Estimated by a model fitted to DFT

bixbyite In₂O₃ (space group #206), diffusion of O-site Te via O vacancies, q = +2 by surrogate r2SCAN => migration barrier 2.7 eV
3C-SiC (space group #216), vacancy-Na pair (V_Si–Naᵢ) by ML-HSE06 => binding energy (positive if they attract) (v_Si(-1) + Na_i(+1) + e⁻ → v_Si–Na_i(-1)) 2.28 eV
HfO2 (space group Pca21), La on Hf's site next to Lu on Hf's site by ML-estimated HSE06 (remark: shallow levels aren't counted) => transition level above valence band (+2/+1) 0.42 eV
β-Ga₂O₃, Re-Ta pair (Re_Ga–Ta_Ga) by surrogate HSE06 => binding energy (positive if they attract) (Fermi level at the conduction band's bottom) 0.38 eV
zinc-blende Si₀.₅Ge₀.₅ (space group #216), C-N pair (C_Ge–N_Ge), alloy in an ordered configuration by ML-predicted HSE06 => binding energy (positive if they attract) (between neutral defects) 0.18 eV
c-BN, C-Na pair (C_N–Na_B) by ML-HSE06 => binding energy (positive if they attract) (C_N(+1) + Na_B(+1) → C_N–Na_B(+2)) 2.89 eV
alpha-quartz SiO₂, Fe-O pair (Feᵢ–Oᵢ) by estimated HSE06 (remark: shallow levels aren't counted) => transition level above valence band (+1/0) 2.81 eV
Si (space group Fd-3m), Pt migration by the vacancy mechanism, diamond-cubic, on Si's site, paired with a vacancy of Si, charge -1 by ML-r2SCAN => migration barrier 1.36 eV